A fitted model's guesses

P2/c ScTaO4(110) on Fm-3m Cu(111), fit 2 by ML-r²SCAN+rVV10 → closest atomic contact across the interface 2.01 Å
Li6Ti12Cu2Pu32Br (R-3m) by ML-r2SCAN → V/N 22.4 Å³/atom
ScCoCuZn (Pmmm) by ML-r2SCAN → R(450 nm) 51.8 %
TlEu(CO$_3$)$_2$ (C2/c) by ML-r²SCAN shifted to the HSE06 gap → refractive index along the c axis at 589 nm 2.03
PtPd$_2$ (I4/mmm) by ML-r2SCAN → atomization energy per atom with SOC 4.49 eV atom⁻¹
DyRh2Si2 (I4/mmm) by ML-r2SCAN → σ$_{abs}$/V for a small spherical nanoparticle in water at λ = 700–1350 nm 4.98 μm²/μm³
Zr$_3$VP$_4$ (P3m1) by ML-r2SCAN → ρλ 33.0 ×10⁻¹⁶ Ω m²
In2Ag2SnHgS7 (P21) by ML-HSE06+D3 → estimated direct gap E$_g$^dir 1.70 eV
Sc$_6$RuRh$_5$ (I4/mmm) by ML-r2SCAN → bare intraband plasma frequency ħω_p 4.38 eV
LiBaBO$_3$ (P2$_1$3) by ML-r2SCAN → ΔE to next CB 0.18 eV
Li$_6$Pt$_2$Cu (P6/mmm) by ML-r2SCAN → largest intraband plasma frequency 6.16 eV
Cd3Se2S (Cc) by ML-r²SCAN+rVV10 → phonon free energy at 600 K -203 meV per atom